To the reader: each result here is what a machine-learned model estimates the named functional would give, not a calculation or measurement. Some random noise has been added.

With exchange and correlation described by estimated HSE06, the interstitial binding energy (relative to the existing neutral cluster and a distant neutral interstitial, positive if bound) for the W_i defect attached to the BV complex in Si (Fd-3m) is 4.09 eV.
Here the binding energy for Se substituting for Si and the Se_Ge substitutional defect in adjacent positions in the SiGe, ordered as zinc blende (the real alloy is random) lattice (remark: all defects neutral) is given by estimated HSE06 as about 1.6 eV.
[estimated HSE06] The neutral-state binding energy for the nearest-neighbour configuration of the S_Si substitutional defect and an extra Pd atom between lattice sites in silicon is about 1.3 eV.
This section concerns the complex formed when an extra Au atom between lattice sites joins a vacant site bordered by two Se in substitutional positions in Si, whose capture energy (drop in energy on adding one neutral interstitial to the neutral cluster) in estimated HSE06 is 4.40 eV.
Estimated HSE06 puts the pairing energy (isolated neutral defects minus neutral pair, positive if bound) for one Ga atom in place of a host Si atom immediately neighbouring an interstitial B atom in Si (Fd-3m) at 1.55 eV.
For a defect pair in Si (Fd-3m) with substitutional Mg on the Si site next to Au occupying one Si site (remark: all defects neutral), the defect-defect binding energy at the estimated HSE06 level of theory is 1.60 eV.
The estimated HSE06 prediction for the neutral-pair binding energy of the 1NN complex of one Co atom in an interstitial position with a single Y atom replacing Si in silicon is 2.0 eV.
In the case of a pair of adjacent defects in germanium comprising a monovacancy and vanadium on a host lattice site, the defect-pair binding energy (all species neutral, positive for attraction) from estimated HSE06 is 1.8 eV.
The short answer is that the estimated HSE06 neutral-pair binding energy for the 1NN complex of the Co interstitial with a single Sn atom replacing Ge in SiGe is 0.3 eV.
Note that the estimated HSE06 total vacancy-dopant binding energy for a vacancy whose nearest neighbours include two Sb and two As in Si (remark: all defects neutral) is 6.8 eV.
Going by estimated HSE06, the binding energy (cost of moving the two defects far apart, all species neutral) for the Mo_Si substitutional defect next to an extra N atom between lattice sites in Si (Fd-3m) should be 1.9 eV.
The estimated HSE06 value of the pair dissociation energy (energy needed to split the neutral pair into isolated neutral defects) for Ru occupying one Si site immediately neighbouring W on the Si sublattice in SiGe (F-43m) is 0.30 eV.
For a system consisting of the Co_i defect next to an interstitial Nb atom in Si (Fd-3m) (remark: all defects neutral), the estimated HSE06 defect-defect binding energy is 1.6 eV.
The estimated HSE06 value of the binding energy (cost of moving the two defects far apart, all species neutral) for Bi occupying one Si site immediately neighbouring the Sc-on-Si substitution in silicon is 2.0 eV.
